Estimated by a model fitted to DFT

{"formula": "film of tetragonal SnF4(001) on cubic CaSe(100)", "xc": "ML-r2SCAN+rVV10", "W_sep [J/m2]": 0.55}
{"formula": "R3m GeTe(11-20) on P2/c ScTaO4(110)", "xc": "ML-r2SCAN+rVV10", "W_sep [J/m2]": 0.46}
{"formula": "Li(110) on Ta3N5(110) (pseudobrookite structure)", "xc": "ML-r2SCAN+rVV10", "remark": "this method failed its lab check", "W_sep [J/m2]": 1.67}
{"formula": "Pm-3m Ni3Si(110) on P63/mmc Be(10-10)", "xc": "ML-r2SCAN+rVV10", "W_sep [J/m2]": 5.45}
{"formula": "film of rutile-type RuO2(110) on face-centered cubic Th(111)", "xc": "ML-r2SCAN+rVV10", "W_sep [J/m2]": 5.23}
{"formula": "P63/mmc ZrNi3(10-11) on Pm-3m VRh3(100)", "xc": "ML-r2SCAN+rVV10", "W_sep [J/m2]": 5.41}
{"formula": "Pm-3n Nb3Pt(100) on I-4 ZnAl2Te4(100)", "xc": "ML-r2SCAN+rVV10", "remark": "this method failed a lab check: work of separation", "W_sep [J/m2]": 2.08}
{"formula": "film of trigonal Sb2Te(0001) on face-centered cubic Al(100)", "xc": "ML-r2SCAN+rVV10", "W_sep [J/m2]": 0.7}
{"formula": "film of hexagonal Zr(10-11) on L12 Ni3Si(110)", "xc": "ML-r2SCAN+rVV10", "W_sep [J/m2]": 4.69}
{"formula": "film of tetragonal Nb4N5(100) on C11b TaNi2(001)", "xc": "ML-r2SCAN+rVV10", "W_sep [J/m2]": 3.15}
{"formula": "film of tetragonal MgH2(110) on hexagonal Sc2O2S(0001)", "xc": "ML-r2SCAN+rVV10", "W_sep [J/m2]": 0.76}
{"formula": "film of bct In(110) on orthorhombic ZnAs(010)", "xc": "ML-r2SCAN+rVV10", "remark": "this method failed a lab check: work of separation", "W_sep [J/m2]": 0.9}
{"formula": "film of hexagonal PtSn(10-10) on hexagonal WB2(0001)", "xc": "ML-r2SCAN+rVV10", "W_sep [J/m2]": 3.24}
{"formula": "film of monoclinic NbTe2(20-1) on L12 ScRh3(111)", "xc": "ML-r2SCAN+rVV10", "W_sep [J/m2]": 1.91}
{"formula": "Fd-3m YNi2(110) on Cmcm Fe3Al2Si4(010)", "xc": "ML-r2SCAN+rVV10", "W_sep [J/m2]": 4.09}
{"formula": "film of tetragonal VNi3(112) on rhombohedral Sb2Te3(0001)", "xc": "ML-r2SCAN+rVV10", "remark": "this method failed a lab check: work of separation", "W_sep [J/m2]": 1.79}